Neural-network predictions for materials that may not exist:

Within ML-r2SCAN with spin–orbit coupling, C2H5CsN3O4PS [P-1] is found to have a spin-splitting parameter α of the valence band of 0.000 eV Å.
Within ML-r2SCAN with spin–orbit coupling, Cs4KLiGa2F12 [R-3m] is found to have a spin-splitting parameter α of the valence band of 0.000 eV Å.
CaLaAuSe3 [Cmcm] was studied in ML-r2SCAN with spin–orbit coupling, where its spin-splitting parameter α of the valence band equals 0.000 eV Å.
TlAgSr2I6 [Fmm2] was studied in ML-r2SCAN with spin–orbit coupling, where its spin-splitting parameter α of the valence band equals 0.181 eV Å.
RbGePaO5 [C2/c] was studied in ML-r2SCAN with spin–orbit coupling, where its spin-splitting parameter α of the valence band equals 0.000 eV Å.
Lu3SbO3 [P-4m2] was studied in ML-r2SCAN with spin–orbit coupling, where its spin-splitting parameter α of the valence band equals 0.041 eV Å.
Li2NiTeO6 [P-31c] was studied in ML-r2SCAN with spin–orbit coupling, where its spin-splitting parameter α of the valence band equals 0.000 eV Å.
Si18H18N2 [P-1] was studied in ML-r2SCAN with spin–orbit coupling, where its spin-splitting parameter α of the valence band equals 0.000 eV Å.
Within ML-r2SCAN with spin–orbit coupling, Fr4Cd8Te3S7 [P2_1] is found to have a spin-splitting parameter α of the valence band of 0.119 eV Å.
ZnKCl2F [P21/m] was studied in ML-r2SCAN with spin–orbit coupling, where its spin-splitting parameter α of the valence band equals 0.000 eV Å.
AgMg2GaTe4 [P-1] was studied in ML-r2SCAN with spin–orbit coupling, where its spin-splitting parameter α of the valence band equals 0.205 eV Å.
Within ML-r2SCAN with spin–orbit coupling, Li2(N2H4)(BH4)2 [P2_12_12_1] is found to have a spin-splitting parameter α of the valence band of 0.040 eV Å.